Calculated results with some random noise added

* low quartz (silica), nearest-neighbor Zr<sub>Si</sub>–B<sub>Si</sub> pair: approximate HSE06 (0/−) CTL above the VBM 2.09 eV
* wurtzite gallium nitride (space group P6<sub>3</sub>mc, no. 186), nearest-neighbor Ca<sub>Ga</sub>–C<sub>N</sub> pair: approximate HSE06 (−/2−) CTL above the VBM 2.98 eV
* rhombohedral perovskite LAO, point defect N<sub>O</sub>: approximate HSE06 (0/−) CTL above the VBM 1.91 eV
* ordered Hf<sub>0.5</sub>Zr<sub>0.5</sub>O<sub>2</sub> (space group Pc, no. 7), nearest-neighbor V<sub>O</sub>–Sr<sub>Hf</sub> pair, ordered alloy: approximate HSE06 (−/2−) CTL above the VBM 5.39 eV
* diamond cubic silicon, nearest-neighbor S<sub>Si</sub>–In<sub>Si</sub> pair: approximate HSE06 (+/0) CTL below the CBM 0.56 eV
* m-hafnia, nearest-neighbor Cu<sub>i</sub>–Sr<sub>Hf</sub> pair: approximate HSE06 binding energy (Sr<sub>Hf</sub><sup>-</sup> + Cu<sub>i</sub><sup>2+</sup> → (Sr<sub>Hf</sub>-Cu<sub>i</sub>)<sup>+</sup>, positive if bound) 1.32 eV
* BN (space group F-43m), C on N's site next to a vacancy of B: approximate HSE06 (remark: C_N–v_B(+1) can rearrange into a lower defect; C_N–v_B can rearrange into a lower defect) (+/0) CTL above the VBM 0.3 eV
* diamond-cubic germanium, nearest-neighbor Ga<sub>Ge</sub>–Ga<sub>Ge</sub> pair: approximate HSE06 binding energy (Ga<sub>Ge</sub><sup>-</sup> + Ga<sub>Ge</sub><sup>-</sup> → (Ga<sub>Ge</sub>-Ga<sub>Ge</sub>)<sup>2-</sup>, positive if bound) -0.66 eV
* wurtzite aluminum nitride, nearest-neighbor Zr<sub>Al</sub>–Zn<sub>Al</sub> pair: approximate HSE06 (remark: at or just beyond a band edge in HSE06) (−/2−) CTL above the VBM 6.14 eV
* corundum (aluminum oxide), nearest-neighbor Ga<sub>Al</sub>–C<sub>O</sub> pair: approximate HSE06 (3+/2+) CTL above the VBM 2.1 eV
* m-zirconium dioxide, nearest-neighbor V<sub>O</sub>–Ta<sub>Zr</sub> pair: approximate HSE06 binding energy (Ta<sub>Zr</sub><sup>0</sup> + V<sub>O</sub><sup>-</sup> → (Ta<sub>Zr</sub>-V<sub>O</sub>)<sup>-</sup>, positive if bound) 0.58 eV
* YAG (Y<sub>3</sub>Al<sub>5</sub>O<sub>12</sub>) (space group Ia-3d, no. 230), He hopping between interstitial positions, garnet, charge state 0: approximate r2SCAN migration energy along [1 -1 1] 0.83 eV
* 4H-silicon carbide, nearest-neighbor P<sub>Si</sub>–B<sub>Si</sub> pair: approximate HSE06 binding energy (E<sub>F</sub> at the VBM, positive if bound) 0.65 eV
* hexagonal lanthana (space group P-3m1, no. 164), nearest-neighbor Si<sub>La</sub>–Al<sub>La</sub> pair: approximate HSE06 binding energy (Al<sub>La</sub><sup>0</sup> + Si<sub>La</sub><sup>+</sup> → (Al<sub>La</sub>-Si<sub>La</sub>)<sup>+</sup>, positive if bound) -0.04 eV